## Cd<sub>0.75</sub>Zn<sub>0.25</sub>Se–GaSb<sub>0.75</sub>As<sub>0.25</sub> heterointerface, (001) orientation, at the in-plane lattice constant of InP
ML-HSE06 with spin–orbit coupling results
predicted bandgap of the first layer: 1.49 eV

## Al<sub>0.0625</sub>Ga<sub>0.9375</sub>As<sub>0.3125</sub>P<sub>0.6875</sub>–GaP heterointerface, (001) orientation, at the in-plane lattice constant of GaAs
ML-HSE06 with spin–orbit coupling results
predicted bandgap of the first layer: 1.68 eV

## In<sub>0.3125</sub>Ga<sub>0.6875</sub>As<sub>0.375</sub>Sb<sub>0.625</sub>–ZnSe<sub>0.9375</sub>S<sub>0.0625</sub> heterointerface, (001) orientation, at the in-plane lattice constant of AlP<sub>0.6875</sub>Sb<sub>0.3125</sub>
ML-HSE06 with spin–orbit coupling results
predicted bandgap of the first layer: 0.413 eV

## In<sub>0.0625</sub>Al<sub>0.9375</sub>As<sub>0.0625</sub>P<sub>0.9375</sub>–MgSe heterointerface, (001) orientation, at the in-plane lattice constant of GaSb
ML-HSE06 with spin–orbit coupling results
predicted bandgap of the first layer: 0.93 eV